These calculated values have been blurred a little, so none is exact

Within approximate HSE06, one Sb atom in place of a host Si atom next to the As-on-Si substitution in zinc-blende SiGe (F-43m) (an ordered alloy) is found to have a +2/+1 level, VBM-referenced of 0.33 eV.